Estimates from a network trained on simulations:

| formula | symmetry | method | energy separation to the next valence band of the same spin [eV] |
|---|---|---|---|
| CuMgPt₃O₈ | Cm, #8 | ML-r2SCAN+U | 0.287 |
| KTl2OsCl8 | P2/m | ML-r2SCAN+rVV10 | 0.197 |
| Li2SrNp2O7 | I4/mmm | ML-r²SCAN | 0.046 |
| LiCoI₄ | P-42c, #112 | ML-r2SCAN+U+rVV10 | 0.008 |
| K₂CeTa₅O₁₅ | P4/mbm, #127 | ML-r2SCAN+U | 0.144 |
| Ni₂CrTi₃(PO₄)₆ | R3, #146 | ML-r2SCAN+U | 0.936 |
| ZnScNiO₄ | C2/m, #12 | ML-r2SCAN+U | 0.423 |
| PbGd₂P₂F₄ | C2/m, #12 | ML-r²SCAN | 0.451 |
| ordered Cs₀.₄Rb₀.₆MnGaF₆ | Pnma, #62 | ML-r²SCAN | 0.003 |
| Na₃CaTbMo₄O₁₆ | P-1, #2 | ML-r²SCAN | 0.004 |
| AcMoO₃ | Pnma, #62 | ML-r2SCAN+U | 0.001 |
| Na₂Ba₆Mn₂S₂O₁₇ | P6₃/mmc, #194 | ML-r²SCAN | 0.004 |